Machine-learning estimates, not calculations

When a Sr (111)/LaAlO$_3$ (11$\bar{2}$0) (rhombohedral perovskite structure) stack is calculated with estimated r²SCAN+rVV10 (remark: this method failed a lab check: a work of adhesion's change between two substrates), the work of separation (WoS) is 0.92 J m⁻².

When trigonal Si$_3$N$_4$ (10$\bar{1}$0) deposited on cubic LiBr (100) is calculated with estimated r²SCAN+rVV10, the work of interfacial separation is 0.99 J m⁻².

We ran estimated r²SCAN+rVV10 on body-centered cubic Nb (111) deposited on orthorhombic ZrPtGe (001) and found that its work of interfacial separation is 4.49 J m⁻².

When cubic AgCl (100) deposited on cubic PrN (100) is calculated with estimated r²SCAN+rVV10, the work of interfacial separation is 0.76 J m⁻².

We ran estimated r²SCAN+rVV10 on tetragonal Sr$_3$Ti$_2$O$_7$ (001) deposited on cubic perovskite KMgH$_3$ (110) and found that its work of interfacial separation is 0.45 J m⁻².

We ran estimated r²SCAN+rVV10 on Fm-3m LaSe(100) on P3121 BeF2(10-11) (remark: this method failed a lab check: work of separation) and found that its work of interfacial separation is 0.96 J m⁻².

We ran estimated r²SCAN+rVV10 on Im-3m Li(100) on Fd-3m LuRh2(100) and found that its work of interfacial separation is 2.42 J m⁻².

We ran estimated r²SCAN+rVV10 on CrB-type TaB (010) deposited on hexagonal Ti$_2$InN (0001) and found that its work of interfacial separation is 5.67 J m⁻².

We ran estimated r²SCAN+rVV10 on delafossite PtCoO$_2$ (11$\bar{2}$0) deposited on hexagonal Tc (0001) and found that its work of interfacial separation is 3.53 J m⁻².

When Fm-3m Au(110) on Pm-3m YbPd(110) is calculated with estimated r²SCAN+rVV10, the work of interfacial separation is 2.79 J m⁻².

When hexagonal Dy (0001) deposited on hexagonal Sr (0001) is calculated with estimated r²SCAN+rVV10, the work of interfacial separation is 1.32 J m⁻².

When rhombohedral YOF (0001) deposited on rhombohedral InF$_3$ (0001) is calculated with estimated r²SCAN+rVV10, the work of interfacial separation is 0.61 J m⁻².